Estimates for ideal, clean interfaces

BaMoO$_{3}$(110)/molybdenum phosphide (0001) interface | ML-predicted r2SCAN+rVV10 | work of separation: 2.47 J/m²
tantalum phosphide (001)/ZrPtGe(001) interface | ML-predicted r2SCAN+rVV10 | work of separation: 4.43 J/m²
Fd-3m TiW(110) [bcc (110)] on Fd-3m Si(110) | ML-predicted r2SCAN+rVV10 (remark: this method failed a lab check: work of separation) | work of separation: 3.75 J/m²
trinickel silicide (111)/ThRh$_{3}$(100) interface | ML-predicted r2SCAN+rVV10 | work of separation: 4.33 J/m²
I41md NbAs(101) on I-42d AgGaTe2(103) | ML-predicted r2SCAN+rVV10 (remark: this method failed a lab check: work of separation) | work of separation: 1.65 J/m²
interface between lanthanum(111) and B-terminated molybdenum diboride (0001) (rhombohedral molybdenum diboride type) | ML-predicted r2SCAN+rVV10 (remark: this method has passed no lab check, and failed one on pairs that react) | work of separation: 3.9 J/m²
hafnium monosilicide (210)/CuBS$_{2}$(101) interface | ML-predicted r2SCAN+rVV10 (remark: this method failed a lab check: work of separation) | work of separation: 1.91 J/m²
interface between CuZn(110) and Mo-terminated molybdenum diboride (0001) (rhombohedral molybdenum diboride type) | ML-predicted r2SCAN+rVV10 (remark: this method has passed no lab check, and failed one on pairs that react) | work of separation: 3.91 J/m²
I4/mmm Pt2Si(101) on Pmmn TaNi3(010) | ML-predicted r2SCAN+rVV10 | work of separation: 3.87 J/m²
vanadium dihydride (110)/NbRh$_{3}$(100) interface | ML-predicted r2SCAN+rVV10 | work of separation: 3.64 J/m²
barium magnesium niobate (10$\bar{1}$2)/potassium zinc fluoride (110) interface | ML-predicted r2SCAN+rVV10 | work of separation: 2.21 J/m²
cadmium tin arsenide (110)/TaRuSb(110) interface | ML-predicted r2SCAN+rVV10 | work of separation: 2.24 J/m²
platinum(110)/Nb$_{6}$C$_{5}$(11$\bar{1}$) interface | ML-predicted r2SCAN+rVV10 | work of separation: 4.89 J/m²
Ru$_{2}$Si(010)/LaMg$_{3}$(110) interface | ML-predicted r2SCAN+rVV10 | work of separation: 3.17 J/m²
P-3m1 PtSe2(0001) on P6/mmm NdGa2(0001) | ML-predicted r2SCAN+rVV10 | work of separation: 2.01 J/m²
yttrium monosilicide (001)/tin(110) interface | ML-predicted r2SCAN+rVV10 | work of separation: 1.65 J/m²